Estimated by a model fitted to DFT

4H-SiC [P63mc], F on Si's site next to Sc on Si's site by ML-estimated HSE (remark: shallow levels aren't counted) → double acceptor level (-/2-) above Ev 2.56 eV